Crystal & Space group & Theory & Remark & Highest zone-center phonon [cm-1] \\
\hline
Mg₃MnH₇ & #194 & ML-DFT-r2SCAN & without LO-TO splitting & 1816 \\
Hf6C2S & Cmmm & ML-DFT-r2SCAN & without LO-TO splitting & 586 \\
CaCl2F8 & C2/c & ML-DFT-r2SCAN & without LO-TO splitting & 668 \\
Tl₂PtCl₄ & #64 & ML-DFT-r2SCAN & without LO-TO splitting & 331 \\